Estimates for ideal, clean interfaces

Compound	Method	Remark	Interfacial work of separation [J m⁻²]
hexagonal Sr(0001) deposited on TiSi$_{2}$(010) (Fddd)	ML-r2SCAN+rVV10	-	1.84
cubic NiAl(110) deposited on CuAu-type NbIr(101)	ML-r2SCAN+rVV10	-	3.84
I-4 Ni3P(110) on Fm-3m Rh(111)	ML-r2SCAN+rVV10	-	3.51
orthorhombic SiSe$_{2}$(010) deposited on hexagonal YCuO$_{2}$(11$\bar{2}$0)	ML-r2SCAN+rVV10	-	0.44
cubic HfRu(110) deposited on tetragonal CuGaSe$_{2}$(110)	ML-r2SCAN+rVV10	this method failed a lab check: work of separation	2.28
Pnma Pt3Ge2(100) on P-3m1 ZrSe2(0001)	ML-r2SCAN+rVV10	this method failed a lab check: work of separation	1.09
hexagonal MoP(10$\bar{1}$0) deposited on marcasite-type NiSb$_{2}$(010)	ML-r2SCAN+rVV10	-	1.21
tetragonal NbP(001) deposited on tetragonal TaMoN(001)	ML-r2SCAN+rVV10	-	2.74
orthorhombic V$_{3}$B$_{4}$(110) deposited on cubic Ti$_{2}$C(100)	ML-r2SCAN+rVV10	-	4.2
hexagonal YCuO$_{2}$(11$\bar{2}$2) deposited on cubic Li$_{2}$S(110)	ML-r2SCAN+rVV10	-	1.07
face-centered cubic Rh(100) deposited on cubic BaTe(100)	ML-r2SCAN+rVV10	this method failed a lab check: work of separation	1.72
Bi(0001) on SiO2(100) (rutile structure)	ML-r2SCAN+rVV10	this method failed a lab check: a work of adhesion's change between two substrates	0.28